Surrogate-model predictions

{"compound": "MAX-phase Ti2AlN(10-10) grown on rhombohedral MgCN2(01-12)", "method": "ML-predicted r2SCAN+rVV10", "remark": "this method failed a lab check: work of separation", "separation work [J m-2]": 0.58}
{"compound": "hexagonal Ni3N(0001) grown on orthorhombic Bi2SiO5(100)", "method": "ML-predicted r2SCAN+rVV10", "remark": "this method failed a lab check: work of separation", "separation work [J m-2]": 1.91}
{"compound": "orthorhombic MgTe2O5(001) grown on cubic CdS(110)", "method": "ML-predicted r2SCAN+rVV10", "separation work [J m-2]": 0.42}
{"compound": "trigonal MgBr2(0001) grown on rhombohedral GeTe(11-20)", "method": "ML-predicted r2SCAN+rVV10", "separation work [J m-2]": 0.2}
{"compound": "tetragonal WB(001) grown on defect chalcopyrite ZnIn2Te4(100)", "method": "ML-predicted r2SCAN+rVV10", "remark": "this method failed a lab check: work of separation", "separation work [J m-2]": 1.14}
{"compound": "tetragonal Sn(110) grown on monoclinic As2S3(010)", "method": "ML-predicted r2SCAN+rVV10", "remark": "this method failed a lab check: work of separation", "separation work [J m-2]": 0.35}
{"compound": "cubic Pd3Sn(100) grown on tetragonal RbN3(001)", "method": "ML-predicted r2SCAN+rVV10", "remark": "this method failed a lab check: work of separation", "separation work [J m-2]": 0.78}
{"compound": "α-Ga(111) grown on tetragonal MgSiAs2(100)", "method": "ML-predicted r2SCAN+rVV10", "remark": "this method failed a lab check: work of separation", "separation work [J m-2]": 1.3}
{"compound": "Pm-3m NdCd(110) on Pnma YAlO3(001)", "method": "ML-predicted r2SCAN+rVV10", "remark": "this method failed a lab check: work of separation", "separation work [J m-2]": 1.85}
{"compound": "monoclinic NbSe3(001) grown on pyrochlore Bi2Ru2O7(110)", "method": "ML-predicted r2SCAN+rVV10", "separation work [J m-2]": 1}
{"compound": "fcc Pt(100) grown on tetragonal TlAlF4(001)", "method": "ML-predicted r2SCAN+rVV10", "remark": "this method failed a lab check: work of separation", "separation work [J m-2]": 0.71}
{"compound": "P21/c MoO2(100) on Fm-3m Ag(110)", "method": "ML-predicted r2SCAN+rVV10", "separation work [J m-2]": 1.01}
{"compound": "orthorhombic Sn2S3(001) grown on cubic SnTe(111)", "method": "ML-predicted r2SCAN+rVV10", "separation work [J m-2]": 0.33}
{"compound": "orthorhombic InSbS3(001) grown on orthorhombic Ca2Si(001)", "method": "ML-predicted r2SCAN+rVV10", "separation work [J m-2]": 1.61}
{"compound": "SiO2(100) [I-42d] grown on cubic SrCl2(110)", "method": "ML-predicted r2SCAN+rVV10", "separation work [J m-2]": 1.66}
{"compound": "orthorhombic YCuS2(100) grown on cubic CaSe(100)", "method": "ML-predicted r2SCAN+rVV10", "separation work [J m-2]": 0.34}
{"compound": "cubic HfW2(111) grown on tetragonal HfH2(101)", "method": "ML-predicted r2SCAN+rVV10", "separation work [J m-2]": 4.09}
{"compound": "tetragonal Nb5Te4(100) grown on rhombohedral BiAlO3(11-20)", "method": "ML-predicted r2SCAN+rVV10", "remark": "this method failed a lab check: work of separation", "separation work [J m-2]": 0.82}
{"compound": "trigonal Zr5Te6(10-10) grown on rhombohedral NaYS2(0001)", "method": "ML-predicted r2SCAN+rVV10", "remark": "this method failed a lab check: work of separation", "separation work [J m-2]": 0.3}
{"compound": "Pm-3m YAg(100) on F-43m InP(100)", "method": "ML-predicted r2SCAN+rVV10", "remark": "this method failed a lab check: work of separation", "separation work [J m-2]": 3.16}
{"compound": "B2 TiRe(110) grown on orthorhombic Cu2GeTe3(010)", "method": "ML-predicted r2SCAN+rVV10", "separation work [J m-2]": 2.48}
{"compound": "cubic HfW2(111) grown on cubic SrN2O6(111)", "method": "ML-predicted r2SCAN+rVV10", "remark": "this method failed a lab check: work of separation", "separation work [J m-2]": 5.19}
{"compound": "C-type Dy2O3(110) grown on cubic Rb2S(110)", "method": "ML-predicted r2SCAN+rVV10", "separation work [J m-2]": 0.88}
{"compound": "orthorhombic CrB(010) grown on trigonal BaZnO2(01-12)", "method": "ML-predicted r2SCAN+rVV10", "remark": "this method failed a lab check: work of separation", "separation work [J m-2]": 2}